Crystal & Space group & Case & Method & Remark & Result \\
\hline
triclinic C$_{12}$H$_{8}$K$_{3}$N$_{14}$O$_{6}$ & P-1 & - & ML-r2SCAN+rVV10 & - & average electron effective mass 21.3 m_e \\
GaAs0.375Sb0.625/In0.6875Ga0.3125As0.8125P0.1875 on InP(001) & - & - & ML-HSE06+SOC & this method failed a lab check & conduction band offset (second layer relative to the first layer) -0.53 eV \\
film of ErZn$_{12}$ on Ga$_{2}$AsSb(110) & - & - & ML-r2SCAN with HSE06 band edges & this method failed a lab check; 4f levels left out & n-type Schottky barrier 0.09 eV \\
hexagonal Na$_{3}$Mg$_{3}$AsP$_{2}$ & P-62m & - & ML-r2SCAN+rVV10 & - & average electron effective mass 0.270 m_e \\
KPrS$_{2}$(0001) (R-3m)/YInO$_{3}$(11-20) (P6$_{3}$cm) stack & - & - & ML-r2SCAN+rVV10 with HSE06 band edges & 4f levels left out & valence band offset (film relative to the substrate) 2.29 eV \\
fcc Pd & - & Ba as a dilute alloying solute & ML-r2SCAN & - & enthalpy of dissolution of the solute from its elemental form 0.56 eV \\
Pm-3m SrTiO3(100) on C2221 BaNb2O6(021) & - & - & ML-r2SCAN+rVV10 with HSE06 band edges & - & valence band offset (film relative to the substrate) 0.79 eV \\
Na2Al2TeO3 & C2 & (001) surface & ML-r2SCAN+rVV10 & - & surface energy 0.93 J m⁻² \\
La2Nb4Mn7 & R-3m & - & ML-r2SCAN & - & estimated band-gap energy 0.00 eV \\
cubic LiZrIrPb & F-43m & - & ML-r2SCAN & - & bulk modulus K 139 GPa \\
(10-1) monoclinic NiTa$_{24}$S$_{49}$ surface & Cm & - & ML-r2SCAN+rVV10 & - & surface energy 0.35 J m⁻² \\
amorphous Al$_{0.64}$La$_{0.13}$Si$_{0.14}$Ba$_{0.09}$O$_{1.525}$ & - & - & ML-r2SCAN & a learned potential made the glass & dielectric constant κ (static) 10.2 \\
MgSe & P63mc & interstitial Mg & ML-DD-RSH-CAM & further charges may be stable & ε(+/0) − E$_{v}$ 4.01 eV \\
monoclinic VFe$_{4}$Cu$_{3}$Pd$_{3}$Au$_{6}$ & Cm & - & ML-r2SCAN & - & estimated band-gap energy 0.00 eV \\
In0.9375Al0.0625P/In0.25Al0.4375Ga0.3125As0.875P0.125 on In0.5Ga0.5As(001) & - & - & ML-HSE06+SOC & this method failed a lab check & conduction band offset (second layer relative to the first layer) 0.19 eV \\
Pt7Ge3 & C2/m & (001) surface & ML-r2SCAN & - & WF 4.99 eV \\
orthorhombic CaZn$_{4}$O$_{5}$ & Cmc2$_{1}$ & - & ML-r2SCAN & - & ΔE$_{f}$ -1.92 eV atom⁻¹ \\
orthorhombic ordered Cs$_{0.75}$K$_{0.25}$I & Cmmm & - & ML-r2SCAN+rVV10 & - & estimated band-gap energy 4.38 eV \\
Cs2CuPbCl6 & I4/mmm & - & ML-r2SCAN+U+rVV10 & - & ΔE$_{f}$ -1.59 eV atom⁻¹ \\
amorphous Ta–B (70 at.% Ta and 30 at.% B) & - & - & ML-r2SCAN & a learned potential made the glass & material density 14.77 g/cm³ \\
amorphous Zr51Al43Lu6 oxide & - & - & ML-r2SCAN+rVV10 & a learned potential made the glass & energy of formation -3.50 eV atom⁻¹ \\
Zn2GeO5 & Imm2 & (010) surface, from the bulk band edges & ML-r2SCAN & - & ionization potential (IP) 7.28 eV \\
cubic Ti$_{3}$WN$_{4}$ & Pm-3m & - & ML-r2SCAN & - & bulk modulus K 324 GPa \\
orthorhombic BaAl$_{4}$Te$_{7}$ & Pmn2$_{1}$ & - & ML-r2SCAN+rVV10 & without LO-TO splitting & highest-frequency Γ mode without LO–TO splitting 376 cm-1 \\
monolayer MoSi2N4 on NiSi2(110) & - & - & ML-r2SCAN+rVV10 & - & work per unit area to rigidly separate the interface 0.34 J m⁻² \\
amorphous As25In18Se57 & - & - & ML-r2SCAN & a learned potential made the glass & dielectric constant κ (static) 16.1 \\
film of Hf$_{2}$Pd on ZnO(000-1) & - & - & ML-r2SCAN with HSE06 band edges & this method failed a lab check & n-type Schottky barrier -0.11 eV \\
orthorhombic AlHfSbO$_{6}$ & Cmce & - & ML-r2SCAN & - & low-frequency dielectric constant 14.9 \\
(10-14) rhombohedral UZrC$_{2}$ surface & R-3m & - & ML-r2SCAN & - & WF 2.49 eV \\
monoclinic Fe$_{2}$Si$_{2}$O$_{7}$ & C2/m & Si/Fe site exchange, charge: 0 & ML-r2SCAN & - & ΔE for site exchange of a nearby atom pair 2.30 eV \\
monoclinic KCuGeS$_{3}$ & C2/c & sulfur interstitial, at the defect's most favorable μ limit & ML-r2SCAN with HSE06 band edges & further charges may be stable & formation energy (E$_{F}$ = E$_{g}$/2) 1.24 eV \\
CeZrAs2 & R-3m & (0001) surface & ML-r2SCAN & - & surface energy 1.58 J m⁻² \\